To the reader: each result here is what a machine-learned model estimates the named functional would give, not a calculation or measurement. Some random noise has been added.

The ML-predicted DFT (r2SCAN) functional places the segregation energy (minimum dopant energy over interface sites minus its energy within the semiconductor) for magnesium on a host lattice site at the plane of contact between Pd2Si and SiGe (110) (remark: an idealized interface) at about -2.2 eV.
This section concerns a vacancy whose nearest neighbours include one P in Si with the B_i defect attached (remark: all defects neutral), whose interstitial trapping energy in ML-predicted hybrid DFT (HSE06) is 6.6 eV.
In the case of the complex formed by Cd incorporated on the Si sublattice and a Co interstitial defect in zinc-blende SiGe (atomically ordered alloy), the binding energy (neutral defects, energy cost of separating the pair) from ML-predicted hybrid DFT (HSE06) is 1.61 eV.
With ML-predicted DFT (r2SCAN), the interfacial work of separation (both surfaces relaxed, impurity retained by the one that binds it more strongly) for the RuAl (110)/rock salt-structured TiC (001) interface after the addition of hydrogen at a coverage of 0.42 ML (remark: not checked against measurements) is 1.7 J m-2.
For Li on Si's site next to interstitial Au in zinc-blende SiGe (F-43m, an ordered alloy), the binding energy of the complex for neutral defects (positive means attraction) at the ML-predicted hybrid DFT (HSE06) level of theory is 3.2 eV.
Density functional theory with ML-predicted hybrid DFT (HSE06) puts the E_bind (neutral defects, > 0 is attractive) for the Ni_i-As_O associate in hafnon (hafnium orthosilicate) at about 5.3 eV.
Our ML-predicted hybrid DFT (HSE06) estimate of the binding energy of the complex for neutral defects (> 0 is attractive) for Au on C's site next to interstitial Li in C (Fd-3m) is 2.81 eV.
The ML-predicted DFT (r2SCAN) prediction for the interfacial work of separation of the TiN (001)/N-ended ε-Fe2N-structured Ta2N (-12-11) interface with 5.9 boron atoms per square nanometre (remark: not checked against measurements) is 1.1 J m-2.
In the case of N on O's site next to S on O's site in monoclinic ZrO2 (P21/c), the complex binding energy (neutral defects, energy released on pairing) from ML-predicted hybrid DFT (HSE06) is about 0.39 eV.
With exchange and correlation described by ML-predicted DFT (r2SCAN), the work of separation (relaxed separated slabs minus the joined interface, per unit area, with the impurity on its preferred side) for the Nb (110)/Ta-ended CuAl2-structured Ta2B (001) junction incorporating an amount of fluorine equivalent to 0.44 ML (remark: not checked against measurements) is 2.18 J m-2.
According to ML-predicted r²SCAN+rVV10, the interfacial work of separation (both surfaces relaxed, impurity retained by the one that binds it more strongly) for Cu (111) on rock salt-structured CaO (001) with 1.3e15 fluorine atoms per square centimetre trapped beneath the film (remark: this method failed a lab check: a work of adhesion's change between two substrates) equals 1.3 J m-2.
Evaluating the segregation energy for the HfGe2/Si (110) heterointerface hosting the aluminum interstitial (remark: an idealized interface) with ML-predicted DFT (r2SCAN) gives -2.72 eV.
For a system consisting of diamond-cubic Ge (Fd-3m) containing one niobium atom in an interstitial position attached to the dopant-decorated vacancy Sb4V, the ML-predicted hybrid DFT (HSE06) incremental binding energy (separate cluster and interstitial minus the combined complex, all neutral) is about 1.4 eV.
Property: binding energy (positive if they attract) (between neutral defects); system: the Zn–Fe complex (Zn$_{\mathrm{Ge}}$–Fe$_{\mathrm{i}}$) in Ge; ML-predicted hybrid DFT (HSE06) value: 1.56 eV.
We consider the manganese interstitial at the a-TiO2/Si (001) interface (remark: an idealized interface; a learned potential made the glass), for which the ML-predicted DFT (r2SCAN) energy of segregation (dopant at the optimal interface site minus dopant in the semiconductor) is about -0.09 eV.
Here the pairing energy for neutral pair from neutral constituents (isolated defects minus complex) for cobalt on the silicon site adjacent to hydrogen on the carbon site in 4H-silicon carbide is given by ML-predicted hybrid DFT (HSE06) as 2.4 eV.
